| compound | theory | remark | elastic modulus [GPa] |
|---|---|---|---|
| amorphous S72P28 oxide | ML-r2SCAN+rVV10 | a learned potential made the glass | 44 |
| As₂₂Ge₆Sb₁₆Te₅₆ glass | ML-r2SCAN+rVV10 | a learned potential made the glass | 21 |
| Ge₅₂Se₁₀Zn₃₈ glass | ML-r2SCAN+rVV10 | a learned potential made the glass | 74 |
| amorphous Hf71Ca19Ti10 oxide | ML-r2SCAN+rVV10 | a learned potential made the glass | 128 |
| Zr₀.₇₂Hf₀.₁₆Ti₀.₁₂O₂ glass | ML-r2SCAN+rVV10 | a learned potential made the glass | 141 |
| Ta₀.₉H₀.₁ glass (3.004 g/cm3) | ML-r2SCAN+rVV10 | a learned potential made the glass | 247 |
| amorphous Na40B28Si26Zr6 oxide | ML-r2SCAN+rVV10 | a learned potential made the glass | 45 |
| B₆Co₆₈W₁₉Y₇ glass | ML-r2SCAN meta-GGA | a learned potential made the glass; the modulus is about 15% above a fully relaxed glass's | 149 |
| Ca₅₅Hf₁₂Ni₈W₂₅ glass | ML-r2SCAN meta-GGA | a learned potential made the glass; the modulus is about 15% above a fully relaxed glass's | 29 |
| Al₃₇Mg₂₂Zn₂₁Zr₂₀ glass | ML-r2SCAN meta-GGA | a learned potential made the glass; the modulus is about 15% above a fully relaxed glass's | 88 |
| amorphous Mo61Ni27Mg12 oxide | ML-r2SCAN+rVV10 | a learned potential made the glass | 55 |
| amorphous B48Hf31Cu21 oxide | ML-r2SCAN+rVV10 | a learned potential made the glass | 82 |
| Ag₇Cl₃₁Ga₁₇Se₄₅ glass | ML-r2SCAN+rVV10 | a learned potential made the glass | 24 |
| amorphous Te68Si19In13 oxide | ML-r2SCAN+rVV10 | a learned potential made the glass | 50 |
| S₆₀Se₃₃Si₇ glass | ML-r2SCAN+rVV10 | a learned potential made the glass | 11 |
| amorphous W54Fe35Pt11 | ML-r2SCAN meta-GGA | a learned potential made the glass; the modulus is about 15% above a fully relaxed glass's | 184 |